compound & symmetry & theory & absorption of a small sphere in water (400 to 700 nm) [μm²/μm³] \\
\hline
Ba1 Ge2 Pd4 Sn1 & P4/mmm & ML-DFT (r2SCAN) & 28.5 \\
Ag3 Au3 Co3 S11 & Pm & ML-DFT (r2SCAN) & 14.1 \\
Co1 Ir1 Si1 Ti1 & Pmmm & ML-DFT (r2SCAN) & 7.43 \\
Cu3 Sn4 & C2/m & ML-DFT (r2SCAN) & 9.4 \\
TmPd2In & Fm-3m & ML-DFT (r2SCAN) & 32.7 \\
Ag4 In15 Ru2 Sc12 & P2/m & ML-DFT (r2SCAN) & 14.2 \\
Ag8 Ca3 Cu1 & R3m & ML-DFT (r2SCAN) & 39.8 \\
PdAu5 & Pmmn & ML-DFT (r2SCAN) & 24.1 \\
Mg2CaPdMn8 & R-3m & ML-DFT (r2SCAN) & 17.8 \\
Y3EuAu4 & P4/mmm & ML-DFT (r2SCAN) & 31.4 \\
Cu1 La4 Ni1 Rh2 & R-3m & ML-DFT (r2SCAN) & 14.9 \\
Ag2 Sr3 Y1 & P63/mmc & ML-DFT (r2SCAN) & 45.2 \\
Nb5 Ru6 Zn1 & Pm & ML-DFT (r2SCAN) & 6.74 \\
Mg2Zn3Ge & R-3m & ML-DFT (r2SCAN) & 8.40 \\
As1 Sc2 Y1 & Cmcm & ML-DFT (r2SCAN) & 18.6 \\
Ca2Pd3As3 & Immm & ML-DFT (r2SCAN) & 18.2 \\
Al1 Ca1 Ir1 Zn1 & C2/m & ML-DFT (r2SCAN) & 19.9 \\
Ga1 Mg2 Sb2 & P-3m1 & ML-r²SCAN+rVV10 & 8.49 \\
Al1 Au6 Ti1 Zn4 & P-3m1 & ML-DFT (r2SCAN) & 12.6 \\
Al9 Nd2 Rh3 & Cmcm & ML-DFT (r2SCAN) & 10.1 \\
Ru4CuCo5 & P4/mmm & ML-DFT (r2SCAN) & 8.42 \\
As1 Li3 Zn2 & P-3m1 & ML-DFT (r2SCAN) & 13.6 \\
Ca6 Rh2 Sr1 & C2/m & ML-DFT (r2SCAN) & 38.8 \\
Al2 Ir4 Ru3 Ti1 V6 & C2/m & ML-DFT (r2SCAN) & 7.31 \\
Sc4TaCo5 & P4/mmm & ML-DFT (r2SCAN) & 10.8 \\
Al5 Cu1 Ni4 & P4/mmm & ML-DFT (r2SCAN) & 17.9 \\
Ca1 Ga1 Ir1 Sn1 & Cmc21 & ML-DFT (r2SCAN) & 20.5 \\
SrPd2SnP & P4/nmm & ML-DFT (r2SCAN) & 32.7 \\
Al2 Au9 Pt1 & P4/mmm & ML-DFT (r2SCAN) & 22.8 \\
TiIrPdFe & F-43m & ML-DFT (r2SCAN) & 9.6 \\
Ni1 Rh3 Si2 & P4/mmm & ML-DFT (r2SCAN) & 14.9 \\
Al12 Ge6 P6 Ru1 Zr1 & P6/mmm & ML-DFT (r2SCAN) & 8.72 \\